Estimated by a model fitted to DFT

compound  space group  case  functional  result
wurtzite ZnO  P63mc  Ca on Zn's site next to a vacancy of O  ML-estimated HSE06  binding energy Eb for (Ca_Zn-Vac_O)•• from Ca_Zn× + Vac_O•• (positive if bound) 0.09 eV
sapphire (alumina)  -  substitutional molybdenum impurity at the aluminum site complexed with a substitutional zinc impurity at the aluminum site (Mo_Al–Zn_Al)  surrogate HSE06  binding energy Eb for neutral defects (positive if bound) 3.96 eV
bixbyite In2O3  Ia-3  N on O's site next to Sc on In's site  ML-predicted HSE06  binding energy Eb for (N_O-Sc_In)× from N_O× + Sc_In× (positive if bound) -0.06 eV
beta-gallium oxide  C2/m  substitutional bromine impurity at the oxygen site complexed with a substitutional phosphorus impurity at the gallium site (Br_O–P_Ga)  estimated HSE06  binding energy Eb for neutral defects (positive if bound) 0.44 eV
gallium nitride  -  substitutional molybdenum impurity at the gallium site complexed with a substitutional rhenium impurity at the gallium site (Mo_Ga–Re_Ga)  estimated HSE06  binding energy Eb for (Mo_Ga-Re_Ga)× from Mo_Ga× + Re_Ga× (positive if bound) 0.7 eV
baddeleyite-type hafnium oxide  -  substitutional tantalum impurity at the hafnium site complexed with a substitutional titanium impurity at the hafnium site (Ta_Hf–Ti_Hf)  ML-HSE06  binding energy Eb for (Ta_Hf-Ti_Hf)′′ from Ta_Hf′ + Ti_Hf′ (positive if bound) 0.01 eV
gallium arsenide  -  substitutional tellurium impurity at the arsenic site complexed with a substitutional zirconium impurity at the gallium site (Te_As–Zr_Ga)  ML-predicted HSE06  binding energy Eb for neutral defects (positive if bound) -0.04 eV
calcium fluoride  Fm-3m  substitutional indium impurity at the calcium site complexed with a substitutional silicon impurity at the calcium site (In_Ca–Si_Ca)  estimated HSE06  binding energy Eb for (In_Ca-Si_Ca)′′ from In_Ca′ + Si_Ca′ (positive if bound) 0.85 eV
monoclinic ZrO2  P21/c  In on Zr's site next to interstitial H  ML-predicted HSE06  binding energy Eb for neutral defects (positive if bound) 4.88 eV
4H-SiC  P63mc  Ag on C's site next to Ga on Si's site  ML-HSE06  binding energy Eb for (Ag_C-Ga_Si)′ from Ag_C× + Ga_Si′ (positive if bound) 0.53 eV
IGZO  P2/m  substitutional tellurium impurity at the oxygen site complexed with a gallium vacancy defect (Te_O–Vac_Ga), chemically ordered alloy  estimated HSE06  binding energy Eb for Fermi energy at the conduction band edge (positive if bound) 1.42 eV
ordered Hf0.5Zr0.5O2  Pc  substitutional arsenic impurity at the hafnium site complexed with a substitutional germanium impurity at the zirconium site (As_Hf–Ge_Zr), chemically ordered alloy  ML-predicted HSE06  binding energy Eb for (As_Hf-Ge_Zr)•• from As_Hf• + Ge_Zr• (positive if bound) 0.28 eV
rutile (titanium dioxide)  -  substitutional gallium impurity at the titanium site complexed with a substitutional tellurium impurity at the oxygen site (Ga_Ti–Te_O)  surrogate HSE06  binding energy Eb for neutral defects (positive if bound) 1.4 eV
α-quartz silica  -  substitutional aluminum impurity at the silicon site complexed with an interstitial lithium atom (Al_Si–Li_i)  ML-HSE06  binding energy Eb for neutral defects (positive if bound) 7.39 eV
zincblende Si0.5Ge0.5  F-43m  substitutional gold impurity at the silicon site complexed with a substitutional tungsten impurity at the silicon site (Au_Si–W_Si), chemically ordered alloy  ML-HSE06  binding energy Eb for (Au_Si-W_Si)′ from Au_Si′ + W_Si× (positive if bound) 0.72 eV
CuAu-I ordered In0.5Ga0.5As  -  indium vacancy defect complexed with an indium vacancy defect (Vac_In–Vac_In), chemically ordered alloy  ML-estimated HSE06  binding energy Eb for (Vac_In-Vac_In)′′ from Vac_In′ + Vac_In′ (positive if bound) 0.59 eV
silicon  -  substitutional silver complexed with an interstitial beryllium atom (Ag_Si–Be_i)  estimated HSE06  binding energy Eb for (Ag_Si-Be_i)× from Ag_Si× + Be_i× (positive if bound) 1.58 eV
molybdenite (molybdenum disulfide)  P6_3/mmc  substitutional nitrogen impurity at the sulfur site complexed with a molybdenum vacancy defect (N_S–Vac_Mo)  ML-predicted HSE06  binding energy Eb for (N_S-Vac_Mo)× from N_S× + Vac_Mo× (positive if bound) 0.45 eV
hafnon (hafnium silicate)  -  substitutional scandium impurity at the silicon site complexed with a substitutional zirconium impurity at the silicon site (Sc_Si–Zr_Si)  estimated HSE06  binding energy Eb for (Sc_Si-Zr_Si)•• from Sc_Si• + Zr_Si• (positive if bound) 0.17 eV
tetragonal SrTiO3  I4/mcm  Li on Ti's site next to Mo on Sr's site  ML-HSE06  binding energy Eb for (Li_Ti-Mo_Sr)••• from Li_Ti′ + Mo_Sr•••• (positive if bound) 0.42 eV